Machine-learning estimates, not calculations

Within ML-predicted r²SCAN+rVV10, tetragonal NbAs(001) grown on oP10-CrB4(101) is found to have a work of separation of 4.3 J/m².
Within ML-predicted r²SCAN+rVV10, Cmce BaB2Se6(001) on Pa-3 SrN2O6(110) is found to have a work of separation of 0.3 J/m².
Within ML-predicted r²SCAN+rVV10, tetragonal FePt(001) grown on hexagonal BeO(0001)B (remark: this method failed a lab check: work of separation) is found to have a work of separation of 1.6 J/m².
hexagonal PtSn(10-11) grown on tetragonal TiAl(110) was studied in ML-predicted r²SCAN+rVV10, where its work of separation equals 3.3 J/m².
monoclinic NbTe2(20-1) grown on trigonal SnSe2(0001) was studied in ML-predicted r²SCAN+rVV10 (remark: this method failed a lab check: work of separation), where its work of separation equals 0.3 J/m².
Within ML-predicted r²SCAN+rVV10, tetragonal Nb4O5(101) grown on hexagonal SrCuAs(10-10) (remark: this method failed a lab check: work of separation) is found to have a work of separation of 1.5 J/m².
Within ML-predicted r²SCAN+rVV10, a Hf(0001) coating on HfSi(210) (remark: this method has passed no lab check, and failed one on pairs that react) is found to have a work of separation of 3.9 J/m².
Within ML-predicted r²SCAN+rVV10, cubic LiZn(111) grown on γ′-Cu3Al(001) is found to have a work of separation of 1.9 J/m².
Pm-3m ScPt(110) on Fm-3m LiI(111) was studied in ML-predicted r²SCAN+rVV10 (remark: this method failed a lab check: work of separation), where its work of separation equals 0.6 J/m².
hexagonal La(0001) grown on trigonal CaI2(0001) was studied in ML-predicted r²SCAN+rVV10 (remark: this method failed a lab check: work of separation), where its work of separation equals 0.3 J/m².
Within ML-predicted r²SCAN+rVV10, a CuAu(101) coating on TaC(110) (remark: this method has passed no lab check, and failed one on pairs that react) is found to have a work of separation of 3.5 J/m².
Within ML-predicted r²SCAN+rVV10, rhombohedral RbNdS2(10-14) grown on cubic GaSb(110) is found to have a work of separation of 0.4 J/m².
cubic Nb3Ge(111) grown on hexagonal Ti3Se4(10-10) was studied in ML-predicted r²SCAN+rVV10, where its work of separation equals 2.1 J/m².
cubic Ge(111) grown on trigonal CaZn2As2(0001) was studied in ML-predicted r²SCAN+rVV10, where its work of separation equals 1.3 J/m².
Within ML-predicted r²SCAN+rVV10, a Mg(0001) coating on HfGeO4(112) (remark: this method failed a lab check: a work of adhesion's change between two substrates) is found to have a work of separation of 2.1 J/m².
Within ML-predicted r²SCAN+rVV10, hexagonal TaB2(10-12) grown on trigonal IrGe4(10-11) is found to have a work of separation of 2.7 J/m².
CaCu5-type ThIr5(0001) grown on hexagonal V2AlC(0001) was studied in ML-predicted r²SCAN+rVV10, where its work of separation equals 6.6 J/m².
Within ML-predicted r²SCAN+rVV10, monoclinic Ta2Te3(20-1) grown on trigonal NiTe2(0001) is found to have a work of separation of 0.3 J/m².
R-3c NdAlO3(10-11) on P42/mnm MgF2(101) was studied in ML-predicted r²SCAN+rVV10, where its work of separation equals 1.2 J/m².
Within ML-predicted r²SCAN+rVV10, monoclinic Sr2Ru3O10(10-1) grown on cubic BaO(100) (remark: this method failed a lab check: work of separation) is found to have a work of separation of 0.9 J/m².
rock-salt InTe(100) grown on rhombohedral KPrO2(0001) was studied in ML-predicted r²SCAN+rVV10 (remark: this method failed a lab check: work of separation), where its work of separation equals 0.4 J/m².
Within ML-predicted r²SCAN+rVV10, monoclinic MoO2(010) grown on rock-salt PaAs(100) is found to have a work of separation of 2.3 J/m².
bcc Nb(100) grown on monoclinic Y2Si2O7(010) was studied in ML-predicted r²SCAN+rVV10 (remark: this method failed a lab check: work of separation), where its work of separation equals 1.8 J/m².
Fm-3m Cu(110) on Pm-3n Nb3Pt(100) was studied in ML-predicted r²SCAN+rVV10, where its work of separation equals 3.9 J/m².
Within ML-predicted r²SCAN+rVV10, orthorhombic RuB2(001) grown on tetragonal MoO2(101) is found to have a work of separation of 2.4 J/m².
a Cu3Au(111) coating on HfSi2(101) was studied in ML-predicted r²SCAN+rVV10 (remark: this method has passed no lab check, and failed one on pairs that react), where its work of separation equals 2.7 J/m².
rhombohedral B13C2(0001) grown on L12 NbRh3(110) was studied in ML-predicted r²SCAN+rVV10, where its work of separation equals 4.3 J/m².
Within ML-predicted r²SCAN+rVV10, P4/nmm PrOI(001) on R-3m CuCrO2(1-102) is found to have a work of separation of 0.4 J/m².
Within ML-predicted r²SCAN+rVV10, hexagonal Dy(0001) grown on NaTl-type LiGa(111) is found to have a work of separation of 1.7 J/m².
Within ML-predicted r²SCAN+rVV10, trigonal Ta2C(01-11) grown on hexagonal YCu5(10-10) is found to have a work of separation of 2.9 J/m².
Within ML-predicted r²SCAN+rVV10, orthorhombic Cu2GeTe3(010) grown on cubic Fe(100) is found to have a work of separation of 1.9 J/m².
cubic Ca(100) grown on orthorhombic SiS2(110) was studied in ML-predicted r²SCAN+rVV10 (remark: this method failed a lab check: work of separation), where its work of separation equals 0.4 J/m².